# Values estimated by a neural network for known or invented materials (not simulated directly)

- Br₁₁Cs₂Li₂Mn₃ (space group No. 4): ML-r2SCAN+rVV10 rate of change of the band gap with pressure -63 meV/GPa
- KPt2Se3 (space group R-3m): ML-r2SCAN meta-GGA rate of change of the band gap with pressure -68 meV/GPa
- Bi₄O₁₂Ti₃ (space group No. 2): ML-r2SCAN meta-GGA rate of change of the band gap with pressure -17 meV/GPa
- RbF (space group Pm-3m): ML-r2SCAN meta-GGA rate of change of the band gap with pressure 170 meV/GPa